Formula	Symmetry	Method	Imaginary part of the interband dielectric function at 0.5 eV
Sr2RuGa3Ge4	P-4m2	ML-DFT (r2SCAN)	58
Zr₂IrGa	P2₁/m	ML-DFT (r2SCAN)	56
Fe₃Co₂Cu₉Ni₆	P-62m	ML-DFT (r2SCAN)	69
Ta2VNi14B2Mo2	P4/mbm	ML-DFT (r2SCAN)	65
Sc₂Au₉Rh	Pmm2	ML-DFT (r2SCAN)	81
Li₂BeVZnCuNi₂	F-43m	ML-DFT (r2SCAN)	57
MgZn₃Ga₃SnRh	R3m	ML-DFT (r2SCAN)	79
Y₃RhGa₃	C2/m	ML-DFT (r2SCAN)	54
Y₂Bi₇Al₃	P2/m	ML-DFT (r2SCAN)	68
Ti₂Cu₉Pt	P4/mmm	ML-DFT (r2SCAN)	54
Rb₃YU₂S₆	C2/m	ML-r2SCAN+rVV10	7.2
Ag₂AuGe	Cmcm	ML-DFT (r2SCAN)	65
CoIr₂Sc	P4/mmm	ML-DFT (r2SCAN)	71
SrIr3Ge2	P6/mmm	ML-DFT (r2SCAN)	34.9
AgIrO₄	P-1	ML-DFT (r2SCAN)	28.8
CoNiMgPt	I-4m2	ML-DFT (r2SCAN)	47
La₃ScAu₂	Ibam	ML-DFT (r2SCAN)	52
Sc₂Zr₃Zn₄	P2₁/c	ML-DFT (r2SCAN)	70
Cu₇Si₄Pd₇	R-3m	ML-DFT (r2SCAN)	82
Ti₈Rh₇Al₁₅	Imm2	ML-DFT (r2SCAN)	51
Ca₂Pd₂Al	Immm	ML-DFT (r2SCAN)	58
RbY3S4	P63/mmc	ML-DFT (r2SCAN)	12.5
Mg2LaNi4Si4	Immm	ML-DFT (r2SCAN)	64
Ca2AlPt2Pb3Au	Amm2	ML-DFT (r2SCAN)	53
Ti₂Pd₉Sn	P4/mmm	ML-DFT (r2SCAN)	26.2
Ca2NiGa	R3m	ML-r2SCAN+rVV10	57
Sr4PtZn3	Pmm2	ML-DFT (r2SCAN)	66
Sr3LiSn3In2	P-62m	ML-r2SCAN+rVV10	21.5
CaCo₃Si₂	P6/mmm	ML-DFT (r2SCAN)	49
Sr3NbRu4	I4/mmm	ML-DFT (r2SCAN)	40.6
Mn₃Au₂Ga₈	Cmmm	ML-DFT (r2SCAN)	71
MnGe₄	Ccce	ML-DFT (r2SCAN)	58